Output of a DFT surrogate for known or invented materials

ML-r²SCAN run on amorphous HfO2 covered by Sr3Nb (remark: a learned potential made the glass; this method failed a lab check) finished: effective work function = 3.23 eV